Machine-learning estimates:

ZrO2 covered by crystalline IrAl by ML-r²SCAN (remark: a learned potential made the glass) → unrelaxed interfacial separation energy per unit area 2.92 J m-2
Ti3PtP2 (titanium platinum phosphide) (P63/mmc, #194), (10-10) surface plane by ML-r²SCAN → vacuum work function 4.38 eV
Si(111) with a VIr3 overlayer, with interfacial Hf by ML-r2SCAN with HSE06 band edges (remark: this method failed a lab check) → Schottky barrier to the conduction band 0.64 eV
intermetallic Sc3AlZnRu (P63/mmc, #194) by ML-r²SCAN → plasma frequency ω_p 3.02 eV